ML-r2SCAN+rVV10 predicts that germanium-silicon-arsenic-selenium glass (32 at.% Ge, 15 at.% Si, 19 at.% As and 34 at.% Se) (remark: a learned potential made the glass) has a density of 4.38 g/cm³.

ML-r2SCAN predicts that Sc₂S₃ (C2, No. 5) (at 300 K) has an isotopically pure lattice thermal conductivity of 4.9 W/(m K).

ML-r2SCAN+rVV10 predicts that Cd₄Na₂Te₃As₄ (Cm, No. 8) has a predicted band gap of 0.61 eV.

ML-r2SCAN on a learned potential's paths gives Ga migration by the interstitial mechanism in AlGa3SbAs3 (F-43m) (charge: 3, path: the easiest) a migration barrier of 0.71 eV.

ML-r2SCAN+rVV10 with HSE06 band edges gives BiO₂(100) [C2/c] contacted by Al(110) [Fm3̄m] (remark: this method failed a lab check) an electron barrier of 0.28 eV.

ML-r2SCAN with hybrid band edges gives a-Sc₀.₇La₀.₃O₁.₅ on 1L MoTe₂ (remark: a learned potential made the glass; this method failed a lab check) an electron barrier of 2.82 eV.

ML-r2SCAN+D3 gives silicon-arsenic-tellurium glass (12 at.% Si, 58 at.% As and 30 at.% Te) (remark: a learned potential made the glass) a formation energy of 0.08 eV/atom.

ML-r2SCAN with HSE06 band edges predicts that Y₅Sn₃ on top of Ge(110) (remark: this method failed a lab check) has an electron barrier of 0.52 eV.

ML-HSE06 + SOC gives AlP/In0.1875Ga0.8125P on Si0.5625Ge0.4375(110) (remark: this method failed a lab check) a hole barrier from the first layer into the second of -0.56 eV.

ML-r2SCAN predicts that AlInAg₂O₄ (Pbcn, No. 60) has a bulk modulus of 146 GPa.

ML-HSE06 + SOC predicts that the junction between MgS and Zn₀.₅Cd₀.₅S (substrate: GaAs(001)) (remark: this method failed a lab check) has a hole barrier from the first layer into the second of -0.99 eV.

ML-r2SCAN+rVV10 gives amorphous Zr93Mo7 oxide (remark: a learned potential made the glass) a density of 5.53 g/cm³.

ML-r2SCAN+rVV10 predicts that In₃YTe₄ (R3̄m, No. 166) has a plasma frequency of 1.80 eV.

ML-r2SCAN+rVV10 gives MoS₂(0001) [R3m] with a 4H SiC(0001)A overlayer (remark: this method failed a lab check) a work of separation of 0.98 J/m².

ML-HSE06 + SOC gives the junction between AlP₀.₈₇₅Sb₀.₁₂₅ and GaAs₀.₂₅P₀.₇₅ (substrate: GaAs(001)) (remark: this method failed a lab check) an electron barrier from the first layer into the second of 0.40 eV.

ML-r2SCAN+rVV10 gives double-layer Zr₂AsTe₂ (remark: this method failed a lab check) a work of separation of 0.359 J/m².

ML-r2SCAN gives Co₂Zn₃Dy₂Sm₆S₁₈ (P1̄, No. 2) (remark: without LO-TO splitting) a highest zone-center phonon of 370 cm-1.

ML-r2SCAN+rVV10 predicts that Ni₃NbP₃ (Pnma, No. 62) has a formation energy of -0.66 eV/atom.

ML-r2SCAN gives Na2CoH5 (Pnma) an electron effective mass of 1.19 m_e.

ML-r2SCAN gives V₃AgO₈ (Iba2, No. 45) a static dielectric constant of 22.4.

ML-HSE06 gives N on S's site in CuBS2 (I-42d) (remark: further charges may be stable) a transition level above valence band (+1/0) of 0.01 eV.

ML-r2SCAN with HSE06 band edges predicts that Co2Si on CdS(0001) (remark: this method failed a lab check) has an electron barrier of 0.10 eV.

an ML model of a dielectric-dependent hybrid + SOC gives the junction between β-In₀.₂₅Ga₁.₇₅O₃ and β-Al₀.₂₅In₀.₂₅Ga₁.₅O₃ (substrate: β-Al₀.₅Ga₁.₅O₃(2̄01)) (remark: this method failed a lab check) an electron barrier from the first layer into the second of 0.16 eV.

ML-r2SCAN predicts that Cr4CoPt3 (Cmcm) has a bulk modulus of 166 GPa.